Estimated by a model fitted to DFT

crystal  symmetry  system  theory  binding energy of the complex formed via Zr_Hf(-1) + Na_i(+1) → Zr_Hf–Na_i(0) [eV]
HfO2  Pca21  zirconium atom occupying a hafnium site paired with an extra, interstitial sodium atom  ML-predicted HSE06  0.38